Surrogate-model predictions

compound  theory  remark  work of separation [J/m²]
YSe(100)/Rb2O(111) interface  ML-predicted r²SCAN+rVV10  this method failed a lab check: work of separation  0.3
Pm-3m NbIr3(110) on I4/mmm NbGa3(001)  ML-predicted r²SCAN+rVV10  -  4.7
BaNbO3(110)/YPt3(110) interface  ML-predicted r²SCAN+rVV10  -  2.8
TiW(100) [bcc (100)]/Ba4As2O(001) interface  ML-predicted r²SCAN+rVV10  this method failed a lab check: work of separation  1.4
PtSn2(111)/CrI3(0001) interface  ML-predicted r²SCAN+rVV10  this method failed a lab check: work of separation  0.4
Ti3AlC(111)/CsAgO(101) interface  ML-predicted r²SCAN+rVV10  this method failed a lab check: work of separation  1
Ni2B(112) with a Fe(110) overlayer  ML-predicted r²SCAN+rVV10  this method has passed no lab check, and failed one on pairs that react  4.7
Ir2Si(001)/AlInN2(100) [wurtzite (11-20)] interface  ML-predicted r²SCAN+rVV10  this method failed a lab check: work of separation  2.4
Pt(111)/Ti3AlN(111) interface  ML-predicted r²SCAN+rVV10  -  5.9
C2/m Ni3Sn4(100) on Fm-3m Ag(111)  ML-predicted r²SCAN+rVV10  -  2.1
BaCu2S2(001)/CaCl2(110) interface  ML-predicted r²SCAN+rVV10  -  0.8
NdGa2(0001)/PtGe2(110) interface  ML-predicted r²SCAN+rVV10  -  2.6
TiAl(101)/Sr3V2O8(01-12) interface  ML-predicted r²SCAN+rVV10  this method failed a lab check: work of separation  1
Ti2C(111)/Al(111) interface  ML-predicted r²SCAN+rVV10  -  3.7
ScVO4(101)/tetragonal BaTiO3(110) interface  ML-predicted r²SCAN+rVV10  -  1.4
P63/mmc Ti2GaN(0001) on Fm-3m Au(110)  ML-predicted r²SCAN+rVV10  -  4.2